Machine-learning estimates (not first-principles results).

ML-GGA-PBEsol gives the (10-11) surface of BaCuGe (space group P63/mmc) a surface energy γ of 0.72 J/m2. ML-r²SCAN gives the (001) surface of KBrO4 (space group Pnma) an E_vac − E_VBM of 8.09 eV. ML-r2SCAN+rVV10 predicts that amorphous Al0.7Si0.3O1.159N0.327 (remark: a learned potential made the glass) has a formation energy per atom (E_form) of -2.67 eV per atom. ML-r2SCAN+D3 predicts that amorphous Si27S73 (remark: a learned potential made the glass) has a formation energy per atom (ΔE_f) of -0.53 eV per atom. ML-r2SCAN+rVV10 gives a Li(110)/TbPO4(100) junction (remark: this method failed a lab check) an interface separation energy of 0.92 J/m2. ML-r2SCAN+rVV10 gives the barium palladium germanide Ba3PdGe3 (space group C2/m, #12) a predicted E_gap of 0.00 eV. ML-r2SCAN+rVV10 gives Fm-3m Au(111) on P3121 GaAsO4(0001) (remark: this method failed a lab check) an interface separation energy of 0.83 J/m2. ML-r2SCAN+rVV10 gives the vanadium molybdenum oxide V2MoO8 (space group Cm, #8) an electron band mass of 1.32 m0. ML-r2SCAN+rVV10 gives a film of Ag(111) on B-terminated ReB2(0001) (remark: this method failed a lab check) a work of interfacial separation per unit area of 1.65 J/m2. ML-r2SCAN with HSE06 band edges predicts that the V_Cd defect in cadmium tin arsenide CdSnAs2 (space group I-42d, #122) (remark: further charges may be stable) has a (1+/0) defect level above the top of the valence band of 0.12 eV. ML-r2SCAN+rVV10 gives amorphous (SiO2)0.678(P2O5)0.13(MgO)0.192 (remark: a learned potential made the glass) a formation energy per atom (E_form) of -2.82 eV per atom. ML-r2SCAN with HSE06's shift predicts that amorphous Zn0.81K0.19O0.669N0.157 (remark: a learned potential made the glass; this method failed a lab check) has a predicted Tauc gap energy E_T of 1.97 eV. ML-r²SCAN predicts that HfFePt4 (space group F-43m) has a plasma frequency of 3.33 eV. ML-r2SCAN+rVV10 with HSE06 band edges gives ML MoSi2N4 in contact with Al(100) (remark: this method failed a lab check) a barrier height Φ_Bn of 0.65 eV. ML-r2SCAN+U predicts that CaFe2O4-type BaGd2O4 has an electron band mass of 0.73 m0. ML-r²SCAN predicts that a (101) slab of Sr6YIn7Sn6 intermetallic (space group P2, #3) has a surface energy γ of 0.61 J/m2.